Surrogate-model predictions

Within ML-estimated HSE06, the C_O-Mn_i complex in rutile GeO2 is found to have a defect-pair binding energy for C_O(0) + Mn_i(+2) → C_O–Mn_i(+2) of 2.06 eV. A tungsten atom occupying a zirconium site beside a tin atom occupying a zirconium site in monoclinic ZrO2 (space group P21/c) was studied in ML-predicted HSE06 (remark: shallow levels aren't counted), where its thermodynamic charge transition level (+2/+1) from the valence band equals 3.03 eV.